Surrogate-model predictions

SrS2(112) (I4/mcm) grown on MgMoN2(10-12) (P63/mmc) was studied in ML-predicted r²SCAN+rVV10, where its work of separation per unit area equals 1.17 J m⁻².